# ML estimates for materials that may not exist

Bi4As2Se3 in #164
functional: ML-r²SCAN
B0: 29.5 GPa

YZr4C4N in #139
functional: ML-r²SCAN
B0: 218 GPa

TiVW4Re2 in P-4m2
functional: ML-r²SCAN
B0: 295 GPa

Ti2Ni3Sn6O14 in #225
functional: ML-r²SCAN
B0: 123 GPa